Surrogate-model predictions

crystal; method; remark; work of separation [J/m²]
V3B2(110) on NaLuS2(10-14); ML-r2SCAN+rVV10; this method failed a lab check: work of separation; 1.7
CoPt(100) on Hf5Al3N(10-10); ML-r2SCAN+rVV10; -; 4.7
Nb(110) on Al2SiO5(001) (andalusite structure); ML-r2SCAN+rVV10; this method failed a lab check: a work of adhesion's change between two substrates; 1.6
rhombohedral MoB2-structured MoB2(10−14)/K(110) interface; ML-r2SCAN+rVV10; this method has passed no lab check, and failed one on pairs that react; 1.3
YAg(111) on ZrSe2(0001); ML-r2SCAN+rVV10; this method failed a lab check: work of separation; 1.7
VIr3(110) on Nb2GaC(10-10); ML-r2SCAN+rVV10; -; 3.3
I4/m Ti5Te4(110) on P6/mmm VB2(10-12); ML-r2SCAN+rVV10; -; 1.9
monoclinic Ga2O3(100) on Rb2P3(111); ML-r2SCAN+rVV10; -; 0.7
Ti3Al(10-10) on ZrSi(001); ML-r2SCAN+rVV10; -; 3.3
HfO2(−111) (baddeleyite type)/Sc(0001) interface; ML-r2SCAN+rVV10; this method failed a lab check: a work of adhesion's change between two substrates; 2.2
Mo(110) on WSi2(110); ML-r2SCAN+rVV10; -; 5
HoTe(100) on Te(10-10); ML-r2SCAN+rVV10; this method failed a lab check: work of separation; 0.7
In4Te3(010) on P(010); ML-r2SCAN+rVV10; -; 0.2
Ti9Se2(010) on KI(100); ML-r2SCAN+rVV10; this method failed a lab check: work of separation; 0.5
B-terminated rhombohedral MoB2-structured MoB2(0001)/Cr(110) interface; ML-r2SCAN+rVV10; this method has passed no lab check, and failed one on pairs that react; 4.8
Ta2C(0001) on TiSe2(0001); ML-r2SCAN+rVV10; -; 2.3
TbMg(100) on BaI2(100); ML-r2SCAN+rVV10; this method failed a lab check: work of separation; 1
NiAl(110) on CdF2(110) (fluorite structure); ML-r2SCAN+rVV10; this method failed a lab check: a work of adhesion's change between two substrates; 1.4
litharge-structured SnO(001)/Cr(110) interface; ML-r2SCAN+rVV10; this method failed a lab check: a work of adhesion's change between two substrates; 1.6
Ag(111) on TbN(100); ML-r2SCAN+rVV10; this method failed a lab check: work of separation; 1.2
TiSe(10-10) on Co2MnAl(111); ML-r2SCAN+rVV10; -; 2.7
P212121 BaGeO3(001) on P63/mmc WSe2(0001); ML-r2SCAN+rVV10; -; 0.3
rock salt-structured NaF(001)/RuAl(110) interface; ML-r2SCAN+rVV10; this method failed a lab check: a work of adhesion's change between two substrates; 0.4
P63/mmc Re(0001) on Fd-3m Ge(111); ML-r2SCAN+rVV10; this method failed a lab check: work of separation; 2.9